Machine-learning estimates, not calculations

Crystal, Method, Remark, Work of separation [J/m²]
P63/mmc Hf(10-10) on F-43m BP(100), estimated r2SCAN+rVV10, this method failed a lab check: work of separation, 4.32